# Predictions of a model fitted to DFT for materials that may not exist (not first-principles results)

| formula | space group | theory | energy at which direct absorption first reaches 10 per micrometre [eV] |
|---|---|---|---|
| KInCuBr3 | P21/m, monoclinic | ML-r2SCAN+rVV10 shifted to the HSE06 gap | 3.8 |
| Ca5SnCl12 | C2/m, monoclinic | ML-r2SCAN shifted to the HSE06 gap + SOC | 4.7 |
| Cs2Sr2NpO6 | C2/m | ML-r2SCAN shifted to the HSE06 gap | 5.5 |
| TiH2Cl3 | P63/mmc, hexagonal | ML-r2SCAN+U+rVV10 shifted to the HSE06 gap | 4.2 |
| Bi3Ga5TiO14 | P321, trigonal | ML-r2SCAN shifted to the HSE06 gap | 4.8 |
| CsUF6 | R-3 | ML-r2SCAN+U shifted to the HSE06 gap | 6.9 |
| AlHO2 | R3m, rhombohedral | ML-r2SCAN+rVV10 shifted to the HSE06 gap | 8.9 |
| Rb3La(AsO4)2 | P-3m1 | ML-r2SCAN shifted to the HSE06 gap | 6.8 |
| Cs2Ag2ZrTe4 | Cm | ML-r2SCAN+rVV10 shifted to the HSE06 gap | 2.7 |
| K4MnAs2S8 | Cm | ML-r2SCAN+rVV10 shifted to the HSE06 gap | 3.6 |
| MgMnPtO4 | Imma, orthorhombic | ML-r2SCAN+U shifted to the HSE06 gap | 3.1 |
| Mg2Co10Ni3O20 | I41/amd, tetragonal | ML-r2SCAN+U shifted to the HSE06 gap | 3.9 |
| NaBeH2RhF8 | P21/c, monoclinic | ML-r2SCAN shifted to the HSE06 gap | 6.0 |
| Y2BeSiO6 | Fm-3m, cubic | ML-r2SCAN shifted to the HSE06 gap | 7.0 |
| Li3PO4 | I4/mmm | ML-r2SCAN shifted to the HSE06 gap + SOC | 8.7 |
| NiScF5 | C2/c, monoclinic | ML-r2SCAN+U shifted to the HSE06 gap | 7.5 |
| MgMoO3 | P21/m | ML-r2SCAN+U shifted to the HSE06 gap | 2.2 |
| Cs2CaI4 | I4/mmm | ML-r2SCAN shifted to the HSE06 gap + SOC | 5.1 |
| Nd2HgO4 | C2/m, monoclinic | ML-r2SCAN shifted to the HSE06 gap | 4.6 |
| CsKS | Pnma | ML-r2SCAN+rVV10 shifted to the HSE06 gap | 4.1 |
| Tl2Te3W9Se17 | P1 | ML-r2SCAN+rVV10 shifted to the HSE06 gap | 2.0 |
| K2ZnP4O12 | Cc, monoclinic | ML-r2SCAN shifted to the HSE06 gap | 8.7 |
| Ca2As9P15Os6Pt8 | P-43m, cubic | ML-r2SCAN shifted to the HSE06 gap | 1.6 |
| Nd2O2(CN2) | P-3m1, trigonal | ML-r2SCAN shifted to the HSE06 gap | 5.8 |